Estimates, from a fitted model

Columns: ML-estimated fundamental gap [electron volts]; ML-estimated thermal conductivity [W m⁻¹ K⁻¹]; ML-estimated bulk modulus [GPa]
Cs2Se | 3.3 0.78 13.8
Ge0.2Sn0.8S | 1.3 0.88 34.8
RbBe2B2.4Tm0.6O7 | 6.5 2.63 60
Sm1.13Bi0.87O3 | 2.9 1.32 89
B1.95In0.05Te3 | 1.3 3.97 23.6
Sr2ZnO2Cu2Se1.98S0.02 | 2.2 1.71 71
Rb2VAgO4 | 2.9 0.85 36.4
Gd4I2O22Pb3S4 | 4.3 1.09 69